Surrogate-model predictions

formula	theory	W_sep [J m-2]
NbSi2(0001) [P6222] on a WC(10-10) [P-6m2] substrate	ML-r2SCAN+rVV10	4
TiRu(100) [Pm-3m] on a TbHg(110) [Pm-3m] substrate	ML-r2SCAN+rVV10	3.4
Nb2AlC(0001) [P63/mmc] on a Pt2Si3(0001) [P63/mmc] substrate	ML-r2SCAN+rVV10	4.4
ZnO(11-20) [P63mc] on a BiNbO4(100) [Pnna] substrate	ML-r2SCAN+rVV10	1.5